Crystal, Space group, Case, Method, Remark, Formation energy at the VBM for charge state +1 [eV]
trigonal ordered Mg₀.₂Zn₀.₈O, #156, "H in an interstitial position (Hᵢ), optimal growth conditions for forming the defect", ML-r2SCAN with HSE06 band edges, further charges may be stable, -0.67